Surrogate-model predictions

1. Zr5Te4(100) [I4/m]/Hf5Ge3(10-10) [P63/mcm] junction: ML-predicted r²SCAN+rVV10 work of separation 1.66 J/m²
2. Ru(0001) on Zr-ended SrZrO3(101) (orthorhombic perovskite structure): ML-predicted r²SCAN+rVV10 (remark: this method failed a lab check: a work of adhesion's change between two substrates) work of separation 1.61 J/m²